largely disordered Ni₃Zr gate on a-SiO₂ by ML-r2SCAN meta-GGA (remark: a learned potential made the glass) -> unrelaxed work of separation 2.42 J/m^2